Surrogate-model predictions

garnet Y3Al5O12, diffusing Sn interstitials carrying total charge +4 | estimated HSE06 | rate-limiting migration barrier: 1.65 eV
Ge [Fd-3m], phosphorus hopping via vacancies, diamond-cubic, on Ge's site, paired with a vacancy of Ge, charge -1 | ML-estimated r2SCAN | long-range migration barrier: 1.55 eV